Machine-learned estimates follow: all values approximate what the named method would give, and none is a calculation or measurement. Some random noise has been added.

The relaxed work of separation (impurity left on the energetically preferred surface) obtained with ML-predicted r²SCAN for the interface between Pd(111) and RuO₂(100) (rutile structure) containing an amount of Cl equivalent to 1/3 ML (remark: not checked against measurements) is 0.40 J/m².
Next is the Bi(0001)/Ta-terminated TaB₂(0001) (aluminium diboride structure) boundary decorated with Cl at an areal density of 6.5 nm^-2 (remark: not checked against measurements), where ML-predicted r²SCAN puts the work of separation at 0.28 J/m².
The predicted interfacial work of separation for Mg(0001) in contact with B-terminated VB₂(0001) (aluminium diboride structure) across an interface containing B at 6.0 atoms per nm² (remark: this method has passed no lab check, and failed one on pairs that react), using ML-predicted r2SCAN+rVV10, is about 1.96 J/m².
Turning to the Ni(001)/SrO(001) (rock salt structure) interface after the addition of 9.5 atoms/nm² of Mn (remark: not checked against measurements), the ML-predicted r²SCAN relaxed separation work amounts to 1.73 J/m².
